tetragonal RhSn6Co2Be2 (P4mm, No. 99)
functional: ML-r2SCAN
transport spin polarization: 17 %

orthorhombic Rh5Ru2Co2Ce6La8 (Cmmm, No. 65)
functional: ML-r2SCAN
transport spin polarization: -19 %

tetragonal Rh2Co3Y10C20 (P4/mnc, No. 128)
functional: ML-r2SCAN
transport spin polarization: 2 %

monoclinic Ir33Co3Sc8Zr4 (Cm, No. 8)
functional: ML-r2SCAN
transport spin polarization: 1 %

Fe3Rh7 (C2/m)
functional: ML-r2SCAN
transport spin polarization: 5 %

hexagonal FeOAs2 (P-62c, No. 190)
functional: ML-r2SCAN
transport spin polarization: 11 %

KMnUSe3 (Cmcm)
functional: ML-r2SCAN
transport spin polarization: -90 %

hexagonal CuMn17Zr2ErSi (P63/mmc, No. 194)
functional: ML-r2SCAN
remark: 4f moments left out
transport spin polarization: 10 %

tetragonal Pt2Rh9Co (P4/mmm, No. 123)
functional: ML-r2SCAN
transport spin polarization: -8 %

tetragonal BiNi2Co (P4/mmm, No. 123)
functional: ML-r2SCAN
transport spin polarization: 46 %

Pd3Co5 (P4/mmm)
functional: ML-r2SCAN
transport spin polarization: 50 %

SrNNi2 (R3m)
functional: ML-r2SCAN
transport spin polarization: 4 %

monoclinic MnSc2Si2 (C2/m, No. 12)
functional: ML-r2SCAN
transport spin polarization: 7 %

hexagonal Sn2Mn2O5 (P63/mmc, No. 194)
functional: ML-r2SCAN+U
transport spin polarization: 14 %

tetragonal Al4ZnIr3La2 (P-4m2, No. 115)
functional: ML-r2SCAN
transport spin polarization: 5 %

MgNi2Bi (Immm)
functional: ML-r2SCAN
transport spin polarization: 26 %